Estimates for ideal, clean interfaces

Crystal & Method & Ideal work of separation (W_sep) [J/m²] \\
\hline
tetragonal FePt(100)/MgCu2-type ZrW2(100) stack & ML-predicted r2SCAN+rVV10 & 5.08 \\
orthorhombic Ti6Ge5(110)/hexagonal Mg(0001) stack & ML-predicted r2SCAN+rVV10 & 2 \\
monoclinic BiS2(10-1)/cubic CeO2(111) stack & ML-predicted r2SCAN+rVV10 & 0.7 \\
tetragonal Fe2B(101)/orthorhombic Ir2Si(001) stack & ML-predicted r2SCAN+rVV10 & 4.12 \\